Estimates, from a fitted model

Columns: ML-estimated coefficient of thermal conductivity [W/(m K)]; ML-estimated formation energy [eV/atom]; ML-estimated Debye temperature [kelvin]
BaAg2SnO4, 1.63 -1.55 241
LiYb0.7Er0.3F4, 2.70 -3.95 379
MgPt3Se6 (space group P6322, hexagonal), 2.15 -0.53 226
Pr2CrO6, 2.62 -2.95 351
Ga2Au5F21, 1.57 -1.54 193
RbAg3BiAsS6, 0.293 -0.37 182
K3Bi2Cl9, 0.476 -1.56 167
KSn2Cl5, 0.63 -1.40 174